# Neural-network predictions

At the ML-r2SCAN+U level, La4Zn6Si3Mo6H6O30 in No. 14 shows a shear modulus of elasticity of 53 GPa.

According to ML-r2SCAN+rVV10, 57.1SiO2–27.9Al2O3–15La2O3 glass (mol%) (remark: a learned potential made the glass) has a formation energy of -3.25 eV atom⁻¹.

According to ML-r2SCAN+U, TaFe2BiO8 in No. 44 has a predicted bandgap energy of 0.87 eV.

At the ML-r2SCAN with hybrid band edges level, amorphous Y0.5Zr0.5O1.5N0.17 on monolayer WS2 (remark: a learned potential made the glass; this method failed a lab check) shows a conduction band offset ΔE_c (positive if lower in WS2) of 2.49 eV.

At the ML-r2SCAN+rVV10 level, S8H12ClCu in P-1 shows an electron effective mass m* of 5.5 m₀.

According to ML-r²SCAN, 65.1Al2O3–18.3Y2O3–16.5TiO2 glass (mol%) (remark: a learned potential made the glass) has a formation energy of -3.27 eV atom⁻¹.

At the ML-r2SCAN+rVV10 level, amorphous Hf53La25Te22 oxide (remark: a learned potential made the glass) shows a formation energy of -3.14 eV atom⁻¹.

At the ML-r2SCAN+rVV10 level, Cu2GaAc5Te4S in No. 123 shows an average linear thermal expansion coefficient at room temperature of 12.0 10⁻⁶/K.

At the ML-r2SCAN+rVV10 level, 53Al2O3–47Ta2O5 glass (mol%) (remark: a learned potential made the glass) shows a tensile modulus of 114 GPa.

According to ML-r2SCAN+rVV10 with HSE06 band edges, a missing Ag atom in SnAg2TeS2 in No. 44 (in the growth regime where the defect forms most readily) (remark: further charges may be stable) has a defect formation energy at mid-gap of 0.53 eV.

At the ML-HSE06 level, a N dopant on a P site in mazorite (tribasic barium phosphate) (remark: further charges may be stable) shows an acceptor ionization energy (0/-1) of 3.96 eV.

At the ML-r2SCAN+rVV10 level, the GaCdKO3 (0001) surface in No. 166 shows an ionisation energy of 3.00 eV.

According to ML-r²SCAN, Ni2Ga3 on H-terminated diamond(111) has a γ_int of 0.31 J m-2.

At the ML-r²SCAN level, Sr7Al4SnPd16Pt8 in I4/mmm shows an enthalpy of formation of -0.77 eV atom⁻¹.

At the ML-HSE06 level, Pa2LiRbS5 in No. 140 shows a predicted bandgap energy of 0.56 eV.

At the ML-r²SCAN level, the (100) surface of CaMgGe in P4/nmm shows a work function φ of 2.96 eV.

At the ML-r²SCAN level, K3NiO6H2 in No. 186 shows an effective mass of holes of 11.5 m₀.

According to ML-r2SCAN+rVV10 with HSE06 band edges, a Sb dopant on a Te site in Ga2InTe3 in No. 12 (remark: further charges may be stable) has an acceptor ionization energy (0/-1) of 0.13 eV.

At the ML-r²SCAN level, a pair of Th_Cr and Cr_Th antisite defects in ThCrBaN4 in No. 11 (charge: 0) shows an E_f (close antisite pair) of 4.18 eV.

According to ML-r²SCAN, the Re3Sm4Ge5 (100) surface in No. 20 has a work function φ of 3.78 eV.

At the ML-r²SCAN level, Ba8Sb3As2Pd7Pt3 in No. 12 shows a free-carrier plasma frequency of 2.18 eV.

According to ML-r²SCAN, a dilute V solute in La in Im-3m has a solution energy referenced to the solute's elemental chemical potential of 1.05 eV.

According to ML-r²SCAN, the AcKPo2 (11-26) surface in No. 166 has an ionisation energy of 4.54 eV.

At the ML-r²SCAN level, Al3CuAsPd3 in No. 183 shows an enthalpy of formation of -0.56 eV atom⁻¹.